Rough figures, taken from calculations and perturbed at random

At the approximate r2SCAN level, Ti_int(+2) in BN (zinc-blende) shows a diffusion barrier (in all three dimensions) of 1.18 eV.
At the approximate r2SCAN level, the -3 state of Sc on In moving with a neighbouring V_In in InP [F-43m] (zinc-blende) shows an energy barrier for diffusion (excluding formation) (in all three dimensions) of 1.7 eV.
According to approximate r2SCAN, Sb migration by the interstitial mechanism in CdTe [F-43m] (zinc-blende, charge +1) (remark: The search reached its limit of time before it had tried every likely hop, so a lower path is likelier than usual) has a kinetic barrier to long-range diffusion (in all three dimensions) of 0.29 eV.
According to approximate r2SCAN, Al hopping via vacancies in Cu [Fm-3m] (fcc, on Cu's site, paired with a vacancy of Cu) has an activation energy for migration (in all three dimensions) of 0.71 eV.
At the approximate r2SCAN level, diffusing N interstitials in the -3 charge state in hexagonal La2O3 shows a long-range migration barrier (within the (0 0 1) plane) of 1.53 eV.
At the approximate r2SCAN level, Sb(i) with charge -1 in zinc-blende AlAs (remark: In r2SCAN a form with the displaced host atom further from the guest, or the host further rearranged, lies up to 0.6 eV below the lowest compact form) shows a diffusion barrier (in all three dimensions) of 0.44 eV.
At the approximate r2SCAN level, the C_O–V_O complex, q = 0 in SiO2 (α-quartz, unpaired electrons: 2) (remark: The r2SCAN search in the smaller supercell gave a path whose top lies 0.2 eV above this path's highest saddle in that same cell) shows a diffusion barrier (in all three dimensions) of 4.45 eV.
According to approximate r2SCAN, Cu migration by the interstitial mechanism in ZrO2 [P42/nmc] (tetragonal, charge +2, unpaired electrons: 1) (remark: r2SCAN's barrier changed by +0.36 eV from the smaller supercell to the larger, so it may not be converged in the cell's size; With this defect the whole of the smaller supercell can distort from the tetragonal structure, and fall in r2SCAN by 0.7 eV; The lowest form's or the saddle's largest moves, in the smaller cell and then in HSE06, add up to over 0.8 Å, so HSE06's value is less sure) has a rate-limiting migration barrier (in all three dimensions) of 1.87 eV.